Surrogate-model predictions

{"formula": "I4/mcm Mo2B(211) on Pm-3m LaZn(110)", "xc": "ML-r²SCAN+rVV10", "separation work [J/m2]": 3.13}
{"formula": "Pm-3m HfRu(100) on Fm-3m Pd(111)", "xc": "ML-r²SCAN+rVV10", "separation work [J/m2]": 5.54}
{"formula": "LaAlO₃(112̄0) (R3̄c) covered by AlNbO₄(110) (C2/m)", "xc": "ML-r²SCAN+rVV10", "separation work [J/m2]": 1.92}
{"formula": "ZrS₃(001) (P2₁/m) covered by PtS(110) (P4₂/mmc)", "xc": "ML-r²SCAN+rVV10", "separation work [J/m2]": 0.47}
{"formula": "CuZn(110) on top of Al-ended Ta₂AlC(0001)", "xc": "ML-r²SCAN+rVV10", "remark": "this method has passed no lab check, and failed one on pairs that react", "ideal work of separation (W_sep) [J/m2]": 2.82}
{"formula": "Fm-3m Co2MnSi(110) on Pm-3m NbRh3(110)", "xc": "ML-r²SCAN+rVV10", "separation work [J/m2]": 4.38}
{"formula": "CaH₂(011) (Pnma) covered by Sb₂Te₃(0001) (R3̄m)", "xc": "ML-r²SCAN+rVV10", "separation work [J/m2]": 0.34}
{"formula": "PtF₄(010) (Fdd2) covered by VN(100) (Fm3̄m)", "xc": "ML-r²SCAN+rVV10", "remark": "this method failed a lab check: work of separation", "separation work [J/m2]": 2.94}
{"formula": "I4/mcm Co2B(101) on C2/m MgV2O6(001)", "xc": "ML-r²SCAN+rVV10", "remark": "this method failed a lab check: work of separation", "separation work [J/m2]": 1.49}
{"formula": "ScB₂(101̄1) (P6/mmm) covered by Nb(110) (Im3̄m)", "xc": "ML-r²SCAN+rVV10", "separation work [J/m2]": 4.01}
{"formula": "Mo₅Si₃(110) (I4/mcm) covered by CuS(0001) (P6₃/mmc)", "xc": "ML-r²SCAN+rVV10", "separation work [J/m2]": 3.04}
{"formula": "InSb(111)A (F4̄3m) covered by C(111) (Fd3̄m)", "xc": "ML-r²SCAN+rVV10", "separation work [J/m2]": 2.96}
{"formula": "Zr₂InN(0001) (P6₃/mmc) covered by WSi₂(110) (I4/mmm)", "xc": "ML-r²SCAN+rVV10", "separation work [J/m2]": 4.5}
{"formula": "Mg(0001) on top of anatase-structured TiO₂(001)", "xc": "ML-r²SCAN+rVV10", "remark": "this method failed a lab check: a work of adhesion's change between two substrates", "ideal work of separation (W_sep) [J/m2]": 1.23}
{"formula": "SrBr₂(001) (P4/n) covered by ScSb(100) (Fm3̄m)", "xc": "ML-r²SCAN+rVV10", "remark": "this method failed a lab check: work of separation", "separation work [J/m2]": 0.36}
{"formula": "SnSb₂Te₄(0001) (R3̄m) covered by NbN(100) (Fm3̄m)", "xc": "ML-r²SCAN+rVV10", "remark": "this method failed a lab check: work of separation", "separation work [J/m2]": 0.81}